ML estimates for known or invented materials (not simulated directly)

InAs0.1875P0.8125/Zn0.5625Mg0.4375Se on Zn0.8125Mg0.1875Se(110) by ML-HSE06 with spin–orbit coupling (remark: this method failed a lab check) => valence band lineup (first layer measured from the second layer) 1.16 eV
In₀.₅Al₀.₅P–GaP₀.₉₃₇₅Sb₀.₀₆₂₅ heterointerface, (110) orientation, at the in-plane lattice constant of GaAs by ML-HSE06 with spin–orbit coupling (remark: this method failed a lab check) => valence band lineup (first layer measured from the second layer) -0.56 eV